Surrogate-model predictions

| Crystal | Space group | Case | Theory | Result |
|---|---|---|---|---|
| wurtzite beryllium oxide | P6_3mc | complex formed by substitutional Ba on the Be site and substitutional As on the O site | ML-estimated HSE06 | binding energy for Fermi level in the middle of the gap (positive if bound) 0.66 eV |
| bixbyite In2O3 | Ia-3 | W on In's site next to interstitial Cl | ML-predicted HSE06 | binding energy for W_In³⁺ + Cl_i¹⁺ + 2 e⁻ ⇌ (W_In–Cl_i)²⁺ (positive if bound) -0.29 eV |
| cubic cadmium telluride | - | complex formed by interstitial K and substitutional As on the Te site | ML-estimated HSE06 | binding energy for As_Te¹⁻ + K_i¹⁺ ⇌ (As_Te–K_i)⁰ (positive if bound) 0.5 eV |
| cubic diamond (carbon) | - | complex formed by substitutional Ti and substitutional Br | estimated HSE06 | binding energy for Br_C¹⁻ + Ti_C¹⁻ ⇌ (Br_C–Ti_C)²⁻ (positive if bound) 2.19 eV |
| monoclinic zirconium dioxide | P2_1/c | complex formed by substitutional Ti on the Zr site and substitutional Nb on the Zr site | ML-estimated HSE06 | binding energy for Nb_Zr¹⁺ + Ti_Zr¹⁻ ⇌ (Nb_Zr–Ti_Zr)⁰ (positive if bound) 0.28 eV |
| cubic cerium dioxide | - | complex formed by substitutional La on the Ce site and substitutional In on the Ce site | ML-HSE06 | binding energy for Fermi level in the middle of the gap (positive if bound) 0.14 eV |
| monoclinic ordered Hf0.5Zr0.5O2 | Pc | complex formed by a Hf interstitial and substitutional Be on the Zr site, alloy in an ordered configuration | ML-estimated HSE06 | binding energy for Fermi level in the middle of the gap (positive if bound) 3.5 eV |
| zinc-blende gallium arsenide | - | complex formed by interstitial Fe and an As vacancy | estimated HSE06 | binding energy for V_As¹⁺ + Fe_i⁰ ⇌ (V_As–Fe_i)¹⁺ (positive if bound) 1.17 eV |
| 4H-SiC | P63mc | Cl on C's site next to Pt on Si's site | estimated HSE06 | binding energy for Fermi level at the conduction band minimum (positive if bound) 2.76 eV |
| monoclinic hafnia | - | complex formed by interstitial Ni and substitutional F on the O site | ML-estimated HSE06 | binding energy for Fermi level at the conduction band minimum (positive if bound) 0.94 eV |
| wurtzite ZnO | P63mc | N on O's site next to Sn on Zn's site | ML-estimated HSE06 | binding energy for neutral defects (positive if bound) 2.73 eV |
| cubic gallium antimonide | - | complex formed by substitutional Si on the Ga site and substitutional Nb on the Ga site | ML-HSE06 | binding energy for Fermi level in the middle of the gap (positive if bound) 0.03 eV |
| quartz (silica) | P3_221 | complex formed by interstitial Cu and an O vacancy | ML-predicted HSE06 | binding energy for Fermi level at the conduction band minimum (positive if bound) 0.86 eV |
| h-boron nitride | - | complex formed by substitutional Mn on the B site and substitutional Mg on the B site | ML-predicted HSE06 | binding energy for Mg_B⁰ + Mn_B⁰ ⇌ (Mg_B–Mn_B)⁰ (positive if bound) 1.75 eV |
| 2H-tungsten disulfide | - | complex formed by substitutional F on the S site and substitutional Al on the W site | ML-estimated HSE06 | binding energy for neutral defects (positive if bound) 2.13 eV |
| molybdenite (molybdenum disulphide) | P6_3/mmc | complex formed by substitutional Te on the S site and substitutional Cl on the S site | ML-predicted HSE06 | binding energy for neutral defects (positive if bound) -0.02 eV |
| corundum (aluminum oxide) | - | complex formed by interstitial Cl and substitutional As on the O site | estimated HSE06 | binding energy for neutral defects (positive if bound) 1.51 eV |
| sinoite (disilicon dinitride oxide) | - | complex formed by substitutional Mg on the Si site and substitutional Ge on the Si site | ML-HSE06 | binding energy for Ge_Si⁰ + Mg_Si⁰ ⇌ (Ge_Si–Mg_Si)⁰ (positive if bound) 0.33 eV |
| w-aluminum nitride | - | complex formed by interstitial Be and substitutional Ti on the Al site | surrogate HSE06 | binding energy for Fermi level at the conduction band minimum (positive if bound) 0.91 eV |
| cubic copper(I) oxide (Cu2O) | Pn-3m | complex formed by substitutional S on the O site and substitutional Ba on the Cu site | ML-predicted HSE06 | binding energy for Ba_Cu¹⁺ + S_O⁰ ⇌ (Ba_Cu–S_O)¹⁺ (positive if bound) -0.05 eV |
| ZB indium phosphide | - | complex formed by substitutional O on the P site and substitutional Nb on the In site | ML-HSE06 | binding energy for Nb_In¹⁺ + O_P¹⁺ ⇌ (Nb_In–O_P)²⁺ (positive if bound) 0.12 eV |
| cubic BAs | F-43m | C on As's site next to Se on As's site | ML-HSE06 | binding energy for Fermi level at the conduction band minimum (positive if bound) 0.49 eV |
| beta-silicon nitride | - | complex formed by interstitial K and substitutional Zr on the Si site | surrogate HSE06 | binding energy for Zr_Si²⁻ + K_i¹⁺ ⇌ (Zr_Si–K_i)¹⁻ (positive if bound) 1.98 eV |
| diamond cubic silicon | Fd-3m | complex formed by interstitial K and substitutional In | ML-HSE06 | binding energy for Fermi level at the conduction band minimum (positive if bound) 0.61 eV |